BL Pd2TlTe3 by ML-r²SCAN+rVV10 (remark: this method failed a lab check) => interlayer separation energy 0.59 J/m²